Estimates for ideal, clean interfaces

## SrPd₅ (10-10) (P6/mmm) grown on TiTc (110) (Pm-3m)
ML-estimated r2SCAN+rVV10 results
work of separation per unit area: 4.28 J m⁻²

## I4/mmm Pa(101) on Pnma HfSi(210)
ML-estimated r2SCAN+rVV10 results
work of separation per unit area: 3.07 J m⁻²

## Ho (10-10) (P6₃/mmc) grown on La₂O₃ (01-11) (P-3m1)
ML-estimated r2SCAN+rVV10 results
remark: this method failed a lab check: work of separation
work of separation per unit area: 1.47 J m⁻²

## TiPtSn (110) (F-43m) grown on Rh₂S₃ (010) (Pbcn)
ML-estimated r2SCAN+rVV10 results
work of separation per unit area: 2.85 J m⁻²